Machine-learning estimates (not first-principles results):

Co4Cu3 [I4/mmm] / ML-r2SCAN meta-GGA / plasmonic quality −ε1/ε2 at 633 nm 0.67
Mg4Ni2Ga3 [No. 2] / ML-r2SCAN meta-GGA / plasmonic quality −ε1/ε2 at 633 nm 0.28
SnTe3 [No. 59] / ML-r2SCAN+rVV10 / plasmonic quality −ε1/ε2 at 633 nm 0.38
SrPt2O4 [No. 131] / ML-r2SCAN meta-GGA / plasmonic quality −ε1/ε2 at 633 nm 0.56
NiPt3Al6 [No. 156] / ML-r2SCAN meta-GGA / plasmonic quality −ε1/ε2 at 633 nm 0.13
Ba2CaMg5 [No. 139] / ML-r2SCAN meta-GGA / plasmonic quality −ε1/ε2 at 633 nm 0.62
YZnPt2Ge2 [No. 38] / ML-r2SCAN meta-GGA / plasmonic quality −ε1/ε2 at 633 nm 0.16
LaSc5In4 [No. 123] / ML-r2SCAN meta-GGA / plasmonic quality −ε1/ε2 at 633 nm 0.08
Mo5Ga3 [No. 148] / ML-r2SCAN+rVV10 / plasmonic quality −ε1/ε2 at 633 nm 0.00
RhSr2 [No. 164] / ML-r2SCAN meta-GGA / plasmonic quality −ε1/ε2 at 633 nm 0.15
ScMgCo4 [No. 216] / ML-r2SCAN meta-GGA / plasmonic quality −ε1/ε2 at 633 nm 0.58
K6Na3SrIn2Sn3 [R-3] / ML-r2SCAN+rVV10 / plasmonic quality −ε1/ε2 at 633 nm 0.09
Ni4As [No. 87] / ML-r2SCAN meta-GGA / plasmonic quality −ε1/ε2 at 633 nm 0.40
Sr2Pt6P3 [No. 189] / ML-r2SCAN meta-GGA / plasmonic quality −ε1/ε2 at 633 nm 0.01
Mg2GaFe3Ir6Pt4 [Fm-3m] / ML-r2SCAN meta-GGA / plasmonic quality −ε1/ε2 at 633 nm 0.12
Sr3TbO4 [No. 221] / ML-r2SCAN meta-GGA / plasmonic quality −ε1/ε2 at 633 nm 1.54
Sc2SRu [Fm-3m] / ML-r2SCAN meta-GGA / plasmonic quality −ε1/ε2 at 633 nm 0.06
GeW2 [No. 69] / ML-r2SCAN meta-GGA / plasmonic quality −ε1/ε2 at 633 nm 0.00
Li3CaMgGe4 [No. 38] / ML-r2SCAN meta-GGA / plasmonic quality −ε1/ε2 at 633 nm 0.23
Co2PtCu2 [Pmma] / ML-r2SCAN meta-GGA / plasmonic quality −ε1/ε2 at 633 nm 0.50
La3Sc3Ta3Fe12Au [No. 2] / ML-r2SCAN meta-GGA / plasmonic quality −ε1/ε2 at 633 nm 0.08
Ca6YAl3SnPd2 [No. 194] / ML-r2SCAN meta-GGA / plasmonic quality −ε1/ε2 at 633 nm 0.25
SrRh3Sb2 [No. 12] / ML-r2SCAN meta-GGA / plasmonic quality −ε1/ε2 at 633 nm 0.12
Cu8Ni4Ge3Rh [P21/m] / ML-r2SCAN meta-GGA / plasmonic quality −ε1/ε2 at 633 nm 0.39